ML-r2SCAN predicts that tetragonal CoFeMo2Pt4 (P4/mmm) has a cell volume per atom of 14 Å3/atom. ML-r2SCAN gives orthorhombic Ca6Co5Ge (Cmmm) a vm of 2.9 km s⁻¹.